These calculated values have been blurred a little, so none is exact

crystal; system; functional; remark; binding energy (positive if they attract) (C_O(+4) + Nb_Hf(+1) → C_O–Nb_Hf(+5)) [eV]
monoclinic hafnium oxide; C-Nb pair (CO–NbHf); approximate HSE; C_O–Nb_Hf(+5) may not be converged; -0.8